| Crystal | Symmetry | Method | Result |
|---|---|---|---|
| SrBPS$_5$ | P3$_1$21 | ML-r2SCAN meta-GGA | largest longitudinal e 0.17 C/m² |
| AlNi$_2$Sb$_2$Au | F$\bar{4}$3m | ML-r2SCAN meta-GGA | interband ε2 (3 eV) 16.1 |
| RaGaTaO$_5$ | P2/m | ML-r2SCAN meta-GGA | hole polaron binding 344 meV |
| RuGe | Pm$\bar{3}$m | ML-r2SCAN meta-GGA | net moment 0.000 μB/atom |
| Sr$_2$CaGe$_2$O$_7$ | P$\bar{4}$2$_1$m | ML-r2SCAN+U | highest longitudinal phonon frequency at gamma 863 cm-1 |
| KCoO$_2$ | R$\bar{3}$m | ML-r2SCAN+U | electron Frohlich coupling 1.43 |
| AgGdBeSe$_3$ | Cmcm | ML-r2SCAN+rVV10 | hole mass (along c) 1.13 m_e |
| Sr4CrFe3Os3O21 | P312 | ML-r2SCAN meta-GGA | minimum lattice thermal conductivity 1.03 W/(m K) |